Formula & Symmetry & Functional & Interband ε2 (0.5 eV) \\
\hline
Ba4AgGa3 & Pmm2 & ML-r²SCAN & 37.6 \\
PdNiLa2 & Amm2, orthorhombic & ML-r²SCAN & 34.3 \\
Zn2Ru2Sr & I4/mmm, tetragonal & ML-r²SCAN & 24.5 \\
LaCuSi3 & Cmmm & ML-r²SCAN & 58 \\
CaCu2Al3 & Immm & ML-r²SCAN & 63 \\
NbPdMoSc & F-43m, cubic & ML-r²SCAN & 104 \\
PtAu5 & C2/m & ML-r²SCAN & 37.0 \\
Cu5Mn6Mg7Ac5 & P-3m1, trigonal & ML-r²SCAN & 82 \\